## orthorhombic O3 Sr1 Zn2 (space group Cmc2₁)
ML-DFT (r2SCAN) results
optical dielectric constant calculated with r2SCAN: 3.76

## triclinic Al1 La2 S6 Sc1 (space group P1̄)
ML-HSEsol results
ε_∞: 6.60

## Sr2Tl3InSe4O16 (space group P3m1)
ML-hybrid DFT (HSE06) results
ε_∞: 3.35

## monoclinic C1 Lu2 O5 (space group C2/c)
ML-DFT (r2SCAN) results
optical dielectric constant calculated with r2SCAN: 3.57

## Ba3Zn2InPN6 (space group Immm)
ML-DFT (r2SCAN) results
optical dielectric constant calculated with r2SCAN: 6.44

## BeAl2Ga2FeO8 (space group P-1)
ML-r2SCAN+U and HSE06 results
ε_∞: 3.41

## triclinic Ga1 La1 O3 (space group P1̄)
ML-r2SCANh results
ε_∞: 3.53

## monoclinic In1 P4 (space group P2₁/c)
ML-DFT (r2SCAN) results
optical dielectric constant calculated with r2SCAN: 13.3

## monoclinic C2 Cl2 Sn1 Sr3 (space group Cm)
ML-DFT (r2SCAN) results
ε_∞: 5.13

## trigonal Bi6 Cd2 Hg1 S12 (space group P3m1)
ML-DFT (r2SCAN) results
optical dielectric constant calculated with r2SCAN: 10.4

## CaMnF4 (space group P4/nmm)
ML-hybrid DFT (HSE06) results
ε_∞: 2.18

## orthorhombic O7 Si2 Zn3 (space group Cmc2₁)
ML-DFT (r2SCAN) results
ε_∞: 3.57

## triclinic As1 Gd2 I3 (space group P1̄)
ML-r2SCAN+rVV10 and HSE06 results
ε_∞: 5.83

## CaSeO4·2H2O (space group C2/c)
ML-r2SCAN and r2SCAN+rVV10 results
ε_∞: 2.53

## Li2CdPbS4 (space group Pmn21)
ML-DFT (r2SCAN) results
optical dielectric constant calculated with r2SCAN: 5.25

## Ba2MoO5 (space group P1)
ML-hybrid DFT (HSE06) results
ε_∞: 3.29

## cubic La2 Mg1 S4 (space group Fd3̄m)
ML-DFT (r2SCAN) results
ε_∞: 4.94

## Ba6Sc5Zn6Si15N33 (space group P-31c)
ML-hybrid DFT (HSE06) results
ε_∞: 5.05

## monoclinic O8 Se3 Zn2 (space group C2/c)
ML-hybrid DFT (HSE06) results
ε_∞: 3.26

## monoclinic Cl4 Cr1 Cs2 (space group P2₁/c)
ML-r2SCAN+U and HSE06 results
ε_∞: 2.70

## Cs3UB4H3F16 (space group Cmcm)
ML-hybrid DFT (HSE06) results
ε_∞: 2.02

## RbNaGeO3 (space group Pna21)
ML-hybrid DFT (HSE06) results
ε_∞: 2.60

## orthorhombic Ba1 La2 S4 (space group Pbam)
ML-DFT (r2SCAN) results
ε_∞: 5.32

## CsSc(SeO3)2 (space group P63mc)
ML-hybrid DFT (HSE06) results
ε_∞: 2.95

## tetragonal Ba1 S5 Se5 W3 (space group I4̄m2)
ML-r2SCAN+U results
ε_∞: 6.69

## tetragonal Ba1 Mn1 O8 S2 (space group P4/mcc)
ML-hybrid DFT (HSE06) results
ε_∞: 2.62

## monoclinic Ba1 S4 Tl1 V1 (space group P2₁/m)
ML-r2SCAN and r2SCAN+rVV10 results
ε_∞: 5.77

## SrMnH9 (space group Cmcm)
ML-hybrid DFT (HSE06) results
ε_∞: 3.70

## Ba3MnC2O9 (space group P-3m1)
ML-hybrid DFT (HSE06) results
ε_∞: 3.29

## monoclinic Cl1 Mo1 Na3 Se4 (space group Cc)
ML-DFT (r2SCAN) results
ε_∞: 5.14

## rhombohedral O6 Se1 U1 (space group R3̄)
ML-r2SCANh results
ε_∞: 4.65

## tetragonal Ni1 S4 Sb2 (space group P4₂/mbc)
ML-HSE06, on the structure from r2SCAN results
ε_∞: 8.5